crystal; symmetry; method; remark; result
ClAgPb; F-43m; ML-G0W0 with spin-orbit coupling; -; predicted energy band gap 0.89 eV
Li2CrO4; Fd-3m; ML-DFT (r2SCAN); -; formation energy from the elements -2.12 eV per atom
TaSi (001) surface; Cmme; ML-DFT (r2SCAN); -; surface energy 2.13 J/m^2
V3Nb4Rh; P4/mmm; ML-DFT (r2SCAN); -; shear modulus G 49 GPa
graphite-type C(0001)/Zr(0001) interface; -; ML-r2SCAN+rVV10; this method failed a lab check; reversible work per unit area to separate the interface into two free surfaces 1.86 J/m^2
1L WS2 covered by amorphous Si0.6Sc0.4O1.8; -; ML-r2SCAN with hybrid band edges; "a learned potential made the glass; this method failed a lab check"; barrier height for electrons going from the semiconductor to the insulator 2.28 eV
monolayer ZrS3 on Au(110); -; ML-r2SCAN+rVV10 with HSE06 band edges; this method failed a lab check; n-SBH 0.11 eV
ScS2; P2/c; ML-r2SCAN+rVV10; -; m_e* 0.55 m0
amorphous Sc74Ta20Y6 oxide; -; an ML model of a learned potential; -; mass per unit volume 4.96 g/cc
Fm-3m Pt(100) on P-43m Cu3TaTe4(100); -; ML-r2SCAN+rVV10 with HSE06 band edges; this method failed a lab check; n-SBH 0.82 eV
Ba7Ca2Ta; Cmmm; ML-DFT (r2SCAN); -; formation energy from the elements 0.11 eV per atom
bilayer TiNBr (group 59); -; ML-r2SCAN+rVV10; this method failed a lab check; energy per unit area required to separate the layers 0.245 J/m^2